## Ba6AlSn2O10 (I4/m)
ML-r2SCAN results
formation energy per atom: -2.65 eV per atom